{"formula": "cubic indium antimonide (110)/monoclinic aluminum niobate (20-1) junction", "xc": "ML-r2SCAN+rVV10 with HSE06 band edges", "valence offset (film less substrate) [eV]": 2.68}
{"formula": "orthorhombic ZrGeTe4(010)/rhombohedral ZnPdF6(01-12) junction", "xc": "ML-r2SCAN+rVV10 with HSE06 band edges", "valence offset (film less substrate) [eV]": 3.42}
{"formula": "cubic rubidium fluoride (100)/tetragonal Sr4P2O(001) junction", "xc": "ML-r2SCAN+rVV10 with HSE06 band edges", "valence offset (film less substrate) [eV]": -5.70}
{"formula": "cubic calcium fluoride (111)/silicon carbide (100) (F-43m) junction, fit 2", "xc": "ML-r2SCAN+rVV10 with HSE06 band edges", "valence offset (film less substrate) [eV]": -5.34}
{"formula": "orthorhombic RuGa2(001)/orthorhombic lanthanum scandate (001) junction", "xc": "ML-r2SCAN+rVV10 with HSE06 band edges", "valence offset (film less substrate) [eV]": 3.65}
{"formula": "tetragonal lanthanum oxychloride (001)/cubic gallium arsenide (111)B junction", "xc": "ML-r2SCAN+rVV10 with HSE06 band edges", "valence offset (film less substrate) [eV]": -3.23}
{"formula": "P42/mnm MgF2(110) on I4/mmm Rb2CaH4(001)", "xc": "ML-r2SCAN+rVV10 with HSE06 band edges", "valence offset (film less substrate) [eV]": -5.06}
{"formula": "R-3m GeSb2Te4(0001) on P63mc AlN(0001)A", "xc": "ML-r2SCAN+rVV10 with HSE06 band edges", "valence offset (film less substrate) [eV]": 2.76}
{"formula": "orthorhombic Cs2P3(111)/cubic beryllium sulfide (111)B junction", "xc": "ML-r2SCAN+rVV10 with HSE06 band edges", "valence offset (film less substrate) [eV]": 2.01}
{"formula": "trigonal zirconium disulfide (0001)/hexagonal aluminum nitride (0001)A junction, fit 3", "xc": "ML-r2SCAN+rVV10 with HSE06 band edges", "valence offset (film less substrate) [eV]": 2.09}
{"formula": "I-42d AgGaTe2(110) on F-43m YPtSb(110)", "xc": "ML-r2SCAN+rVV10 with HSE06 band edges", "valence offset (film less substrate) [eV]": -0.95}
{"formula": "cubic magnesium aluminate (100)/cubic barium stannate (100) junction, fit 2", "xc": "ML-r2SCAN+rVV10 with HSE06 band edges", "valence offset (film less substrate) [eV]": -0.81}
{"formula": "trirutile-type magnesium bismuthate (110)/orthorhombic palladium tetrafluoride (010) junction", "xc": "ML-r2SCAN+rVV10 with HSE06 band edges", "valence offset (film less substrate) [eV]": 0.25}
{"formula": "cubic gallium arsenide (110)/tetragonal zinc germanium arsenide (101) junction", "xc": "ML-r2SCAN+rVV10 with HSE06 band edges", "valence offset (film less substrate) [eV]": -0.20}
{"formula": "orthorhombic magnesium orthosilicate (101)/tetragonal calcium hydride chloride (001) junction", "xc": "ML-r2SCAN+rVV10 with HSE06 band edges", "valence offset (film less substrate) [eV]": 0.34}
{"formula": "rhombohedral thallium bismuth telluride (10-14)/hexagonal tungsten diselenide (0001) junction", "xc": "ML-r2SCAN+rVV10 with HSE06 band edges", "valence offset (film less substrate) [eV]": 0.40}
{"formula": "tetragonal CdZnTe2(100) [zincblende (110)]/cubic silicon(111) junction", "xc": "ML-r2SCAN+rVV10 with HSE06 band edges", "valence offset (film less substrate) [eV]": -0.57}
{"formula": "P-3m1 Cs2PtC2(10-10) on Fm-3m CaO(100)", "xc": "ML-r2SCAN+rVV10 with HSE06 band edges", "valence offset (film less substrate) [eV]": 2.86}
{"formula": "orthorhombic zinc germanium nitride (010)/tetragonal AlInP2(100) [zincblende (110)] junction, fit 2", "xc": "ML-r2SCAN+rVV10 with HSE06 band edges", "valence offset (film less substrate) [eV]": -1.16}
{"formula": "hexagonal SrAgP(0001)/cubic cadmium sulfide (111)A junction", "xc": "ML-r2SCAN+rVV10 with HSE06 band edges", "valence offset (film less substrate) [eV]": 2.22}
{"formula": "rhombohedral KLaTe2(10-14)/tetragonal tin dioxide (100) junction, fit 2", "xc": "ML-r2SCAN+rVV10 with HSE06 band edges", "valence offset (film less substrate) [eV]": 2.93}
{"formula": "cubic cadmium fluoride (110)/rhombohedral RbErS2(10-14) junction", "xc": "ML-r2SCAN+rVV10 with HSE06 band edges", "remark": "4f levels left out", "valence offset (film less substrate) [eV]": -3.97}
{"formula": "cubic barium fluoride (110)/hexagonal zinc oxide (0001)A junction", "xc": "ML-r2SCAN+rVV10 with HSE06 band edges", "valence offset (film less substrate) [eV]": -3.05}
{"formula": "tetragonal RuIn3(001)/trigonal palladium thiophosphate (0001) junction", "xc": "ML-r2SCAN+rVV10 with HSE06 band edges", "valence offset (film less substrate) [eV]": 1.89}